Machine-learning estimates for known or invented materials (not first-principles results)

tetragonal InSb2Te9 [P4/mmm, No. 123] | ML-r2SCAN+rVV10 | maximum plasma energy ħω_p 5.7 eV
TaW4La3 [Pmmm] | ML-r²SCAN | maximum plasma energy ħω_p 4.5 eV
monoclinic IrAs4 [C2/m, No. 12] | ML-r²SCAN | maximum plasma energy ħω_p 3.5 eV
Sr6AlGa [I4/mmm] | ML-r²SCAN | maximum plasma energy ħω_p 3.3 eV
monoclinic CuCo(PO4)2 [P21/m, No. 11] | ML-r2SCAN+U | maximum plasma energy ħω_p 1.0 eV
orthorhombic NiRhIr2 [Pmm2, No. 25] | ML-r²SCAN | maximum plasma energy ħω_p 6.8 eV
orthorhombic TiV6Mo5 [Cmmm, No. 65] | ML-r²SCAN | maximum plasma energy ħω_p 6.1 eV
Ta10Al8Bi3Pd2Au4 [P63/mmc] | ML-r²SCAN | maximum plasma energy ħω_p 2.7 eV
Ca2YPt4Mo3 [P-4m2] | ML-r²SCAN | maximum plasma energy ħω_p 3.4 eV
tetragonal RuCuGa2 [P4/mmm, No. 123] | ML-r²SCAN | maximum plasma energy ħω_p 6.3 eV
tetragonal Ag2Ge3SbIr6 [P4/mmm, No. 123] | ML-r²SCAN | maximum plasma energy ħω_p 5.7 eV
orthorhombic Gd2MgGa2 [Fmm2, No. 42] | ML-r²SCAN | maximum plasma energy ħω_p 3.2 eV
orthorhombic Sc4GaBiN [Cmcm, No. 63] | ML-r²SCAN | maximum plasma energy ħω_p 2.1 eV
Y2IrSb2 [C2/m] | ML-r²SCAN | maximum plasma energy ħω_p 3.0 eV
monoclinic Sn2PdPt3Se11 [C2/m, No. 12] | ML-r2SCAN+rVV10 | maximum plasma energy ħω_p 1.3 eV
LaZr2Au3 [P4/mmm] | ML-r²SCAN | maximum plasma energy ħω_p 4.7 eV